Estimates for ideal, clean interfaces

Ba(110) bonded to B-terminated MoB$_{2}$(0001) was studied in estimated r2SCAN+rVV10 (remark: this method has passed no lab check, and failed one on pairs that react), where its work of separation equals 2.9 J/m².

WSi$_{2}$(101) (I4/mmm) on a Ni$_{3}$P(110) (I$\bar{4}$) substrate was studied in estimated r2SCAN+rVV10, where its work of separation equals 3.3 J/m².